Surrogate-model predictions

| Formula | Functional | Interface separation energy [J/m^2] |
|---|---|---|
| Ta<sub>2</sub>O<sub>5</sub>(100) covered by AgGaTe<sub>2</sub>(101) | estimated r2SCAN+rVV10 | 0.34 |
| RuP<sub>2</sub>(010) covered by Nd<sub>2</sub>O<sub>3</sub>(0001) | estimated r2SCAN+rVV10 | 1.03 |
| ScTe(10-10) covered by Zn(0001) | estimated r2SCAN+rVV10 | 0.47 |
| HfTe<sub>5</sub>(010) covered by TaB<sub>2</sub>(0001) | estimated r2SCAN+rVV10 | 1.6 |